Predictions of a model fitted to DFT for known or invented materials (not calculations).

MgCoCuP2 in I-4m2 by ML-r2SCAN → visible light transmittance of a 10 nm film 33 %
rhombohedral NbZr2ScC4 in R-3m by ML-r2SCAN → visible light transmittance of a 10 nm film 32 %